# Approximate values from a learned model for materials that may not exist (not first-principles results)

monolayer α-In2Se3 (tetrahedral In down) on NbN(100) by ML-r²SCAN+rVV10 → rigid work of separation 1.47 J m-2
Ca₄NiO₆(011̄2) surface (R3̄c, rhombohedral), from the bulk band edges by ML-HSE → VBM depth below vacuum 3.53 eV
Ca₂Al₆Ge₃ (P6̄2m, hexagonal) by ML-r²SCAN → bulk elastic modulus 64 GPa
CdZnTe₂(001)/Ag₃Sn interface by ML-r²SCAN → γ_int 0.52 J m-2
Ca₂Cr₄P₃O₁₇ (P6̄, hexagonal), for T = 300 K by ML-r²SCAN+U → isotopically pure κph 3.13 W m-1 K-1
Nd₂Zr₂Co₆SnB₈O₃₀ (P1̄, triclinic), for T = 300 K by ML-r²SCAN → isotopically pure κph 6.7 W m-1 K-1
Ra9Sr3Zr2S16 (P21/c) by ML-r²SCAN and r²SCAN+rVV10 → high-frequency dielectric constant ε∞ 4.90
Sr₂MnMoO₆(101) surface (I4/m, tetragonal), from the bulk band edges by ML-r²SCAN+U → VBM depth below vacuum 3.33 eV
ZnCrNOF₆ (C2/m, monoclinic) by ML-r²SCAN → shear modulus G 19.8 GPa
Al₂SiO₅ (I4₁/amd, tetragonal) by ML-r²SCAN → isotope-pure κph at T = 300 K, averaged over directions (BTE, r2SCAN) 18.8 W m-1 K-1
Sr₂TiO₄ (I4/mmm, tetragonal), lithium on the strontium site (Li_{Sr}) by ML-r²SCAN with HSE06 band edges (remark: further charges may be stable) → acceptor ionization energy (-1/0) 0.76 eV
Al₀.₆Pb₀.₁₈Zr₀.₁₂Si₀.₁Ox glass by ML-r²SCAN (remark: a learned potential made the glass) → static dielectric constant ε0 11.5
CuSbOSe(001) surface (Pnma, orthorhombic) by ML-r²SCAN+rVV10 → VBM depth below vacuum 4.77 eV
MgInGaS₄ (P4₂mc, tetragonal) by ML-r²SCAN+rVV10 → isotope-pure κph at T = 300 K, averaged over directions (BTE, r2SCAN) 5.8 W m-1 K-1
CsBa₇Bi₂AuSe₆O₂ (Fm3̄m, cubic) by ML-r²SCAN → bulk elastic modulus 35.4 GPa
amorphous Al61Mg36Ti3 oxide by an ML model of a learned potential → density (d) 2.89 g/cc
cubic C(100)/rhombohedral Ba₂BiSbO₆(101̄4) junction by ML-r²SCAN+rVV10 (remark: this method failed a lab check) → ideal work of separation 2.57 J m-2
V in Mo at 550 K by ML-r²SCAN → grain boundary segregation free energy -0.02 eV
GaN–a-Sc₀.₈Si₀.₂O₀.₉₇N₀.₄₂ interface by ML-r²SCAN with hybrid band edges (remark: a learned potential made the glass; this method failed a lab check) → band offset CBM(Sc₀.₈Si₀.₂O₀.₉₇N₀.₄₂) − CBM(GaN) 1.58 eV
CsDyS₄ (P4/nbm, tetragonal), interstitial hydrogen (Hᵢ), growth conditions giving the lowest defect formation energy by ML-r²SCAN+rVV10 with HSE06 band edges (remark: further charges may be stable) → formation energy ΔEf with the Fermi level at the center of the bandgap 1.28 eV
Zr₅Bi (C2/m, monoclinic) by ML-GGA-PBEsol → bulk elastic modulus 98 GPa
LaVO₄ (I4₁/amd, tetragonal), yttrium on the lanthanum site (Y_{La}) by an ML model of the study of a defect (r²SCAN, against HSE06's band edges, with one trapped carrier's self-interaction removed) (remark: further charges may be stable) → formation energy of the defect with the Fermi level at mid-gap, under growth conditions that favour it 0.23 eV
Hg4Ir4O13 (F-43m), (210) surface by ML-r²SCAN → work function Φ 5.77 eV
orthorhombic MoO₃(100) covered by zircon-type HfSiO₄(100) by ML-r²SCAN+rVV10 with HSE06 band edges → band offset VBM(HfSiO₄) − VBM(MoO₃) 1.18 eV
AlGaAs₂(001)/TiCr₂ interface by ML-r²SCAN with HSE06 band edges (remark: this method failed a lab check) → electron Schottky barrier 0.86 eV
ZnO(0001)/Ti₃Sb interface by ML-r²SCAN → γ_int -4.41 J m-2
AcZr₈Mo₆S₁₁(100) surface (I4̄m2, tetragonal) by ML-r²SCAN → work function Φ 3.54 eV
Y₃Zn₂Al (P4/mmm, tetragonal) by ML-r²SCAN → bulk elastic modulus 65 GPa
Si-Al-O-N glass (cation ratio Si:Al = 61:39, N/(N+O) = 0.15) by ML-r²SCAN with HSE06's shift (remark: a learned potential made the glass; this method failed a lab check) → estimated Tauc gap 5.90 eV
KMg₂₈VO₂ (Amm2, orthorhombic) by ML-r²SCAN → estimated band gap 0.00 eV
Zr₆Hg₆C₅(0001) surface (R3̄, rhombohedral) by ML-r²SCAN → surface formation energy 0.43 J m-2
Na₂Pb₃ThS₆ (C2/m, monoclinic) by ML-HSE → estimated band gap 2.59 eV